Estimates, from a fitted model

# ML-estimated band gap [eV]; ML-estimated bulk modulus [GPa]; ML-estimated rigidity modulus [GPa]
Rb5.95Cs0.05MnTe4: 2.52 16 6.9
Rb2ZnH4: 4.96 14 9.5
Mn2BP4BrO16: 2.45 50 35.3
Mg0.81Cd0.19Te: 2.81 39 12.4
K2NaLaCl6: 6.47 19 9.2
RbSi2P3: 1.68 39 23.5
NaTa0.68Nb0.32O3: 3.65 130 70
Sc2MoO6: 3.30 170 69